Estimated by a model fitted to DFT

ML-estimated r2SCAN+rVV10 gives P63/mcm Ta5N6(0001) on a R-3c Ti2O3(0001) substrate an ideal work of separation (W_sep) of 4.73 J m-2.
ML-estimated r2SCAN+rVV10 gives I4/mmm WSi2(101) on a R-3m BaTiF6(01-12) substrate (remark: this method failed a lab check: work of separation) an ideal work of separation (W_sep) of 0.55 J m-2.
ML-estimated r2SCAN+rVV10 gives P-3m1 Cs2PtC2(10-10) on P-3m1 Ba5Nb4O15(0001) an ideal work of separation (W_sep) of 0.52 J m-2.
ML-estimated r2SCAN+rVV10 predicts that Im-3m V(110) on an I4/mcm Zr2Ni(211) substrate has an ideal work of separation (W_sep) of 4.11 J m-2.